Estimated by a model fitted to DFT

* θ-Al2O3, nitrogen substituting for oxygen next to fluorine in an interstitial position: ML-DFT-HSE06 (remark: shallow levels aren't counted) (+1/0) CTL above the VBM 1.49 eV
* 4H-SiC in P63mc, Be on Si's site next to Y on C's site: surrogate DFT-HSE06 (remark: shallow levels aren't counted) (+2/+1) CTL above the VBM 0.47 eV
* Au, gold-vacancy-assisted migration of gold-site germanium: ML-DFT-r2SCAN migration barrier 0.29 eV
* rutile SnO2 in P42/mnm, Na on Sn's site next to interstitial Cu: ML-DFT-HSE06 (remark: shallow levels aren't counted) (+1/0) CTL above the VBM 0.77 eV
* monoclinic HfO2, silver substituting for hafnium next to hydrogen in an interstitial position: ML-predicted DFT-HSE06 (remark: shallow levels aren't counted) (+1/0) CTL above the VBM 0.55 eV
* cuprite Cu2O, strontium substituting for copper next to chromium in an interstitial position: ML-predicted DFT-HSE06 binding energy (energy cost of separating the pair) for Sr_Cu^• + Cr_i^× -> (Sr_Cu-Cr_i)^• 0.45 eV
* wurtzite GaN in P63mc, W on Ga's site next to W on Ga's site: ML-estimated DFT-HSE06 binding energy (energy cost of separating the pair) for W_Ga^× + W_Ga^× -> (W_Ga-W_Ga)^× 0.87 eV
* CdTe, C_i diffusion, -1 charge state: ML-DFT-r2SCAN migration barrier 0.67 eV
* bixbyite In2O3 in Ia-3, #206, zirconium substituting for indium next to vanadium in an interstitial position: ML-predicted DFT-HSE06 binding energy (energy cost of separating the pair) for Zr_In^• + vanadium_i^••• -> (Zr_In-vanadium_i)^•••• -1.02 eV
* Si in Fd-3m, Nb migration by the vacancy mechanism, diamond-cubic, on Si's site, paired with a vacancy of Si, charge -1: estimated DFT-HSE06 migration barrier 2.04 eV
* beta-Ga2O3 in C2/m, #12, carbon substituting for oxygen next to a gallium vacancy defect: ML-DFT-HSE06 binding energy (energy cost of separating the pair) for C_O^× + Vac_Ga′′′ -> (C_O-Vac_Ga)′′′ 0.29 eV
* zinc-blende SiGe in F-43m, #216, silver substituting for silicon next to oxygen in an interstitial position, alloy in an ordered configuration: ML-DFT-HSE06 (remark: shallow levels aren't counted) (-1/-2) CTL above the VBM 0.95 eV
* monoclinic ZrO2, aluminum substituting for zirconium next to cobalt in an interstitial position: estimated DFT-HSE06 (remark: shallow levels aren't counted) (+2/+1) CTL above the VBM 1.56 eV
* ZrHfO4 in Pc, #7, lithium substituting for hafnium next to tungsten substituting for hafnium, alloy in an ordered configuration: ML-predicted DFT-HSE06 binding energy (energy cost of separating the pair) for Li_Hf′ + W_Hf^•• -> (Li_Hf-W_Hf)^• 0.74 eV
* beta-Si3N4 in P6_3/m, #176, hafnium substituting for silicon next to a silicon vacancy defect: ML-predicted DFT-HSE06 binding energy (energy cost of separating the pair) for Hf_Si^× + Vac_Si′′′ -> (Hf_Si-Vac_Si)′′′ 1.29 eV
* ZnO, chlorine substituting for oxygen next to niobium substituting for zinc: surrogate DFT-HSE06 (remark: shallow levels aren't counted) (+3/+2) CTL above the VBM 1.48 eV
* tetragonal SnO, cadmium substituting for tin next to zinc substituting for tin: surrogate DFT-HSE06 binding energy (energy cost of separating the pair) for neutral pair from neutral constituents 0.22 eV
* α-quartz SiO2 in P3_221, #154, carbon substituting for silicon next to sodium substituting for silicon: ML-DFT-HSE06 binding energy (energy cost of separating the pair) for C_Si^× + Na_Si^× -> (C_Si-Na_Si)^× 1.89 eV
* rutile TiO2 in P42/mnm, Mg on Ti's site next to interstitial Cl: estimated DFT-HSE06 (remark: shallow levels aren't counted) (-1/-2) CTL above the VBM 2.18 eV
* ZnTe, tellurium-vacancy-assisted migration of tellurium-site selenium, neutral: ML-estimated DFT-r2SCAN migration barrier 2.03 eV
* C in Fd-3m, Sc on C's site next to a vacancy of C: ML-estimated DFT-HSE06 (remark: shallow levels aren't counted) (+1/0) CTL above the VBM 0.57 eV
* zinc-blende GaP in F-43m, F on P's site next to Ta on Ga's site: surrogate DFT-HSE06 binding energy (energy cost of separating the pair) for F_P^× + Ta_Ga^× -> (F_P-Ta_Ga)^× 1.27 eV
* rhombohedral AlLaO3, arsenic substituting for oxygen next to carbon substituting for lanthanum: ML-estimated DFT-HSE06 (remark: shallow levels aren't counted) (0/-2) CTL above the VBM 3.69 eV
* 2H-WS2 in P63/mmc, interstitial Mn next to interstitial W: estimated DFT-HSE06 binding energy (energy cost of separating the pair) for Mn_i^× + W_i^× -> (Mn_i-W_i)^× 1.86 eV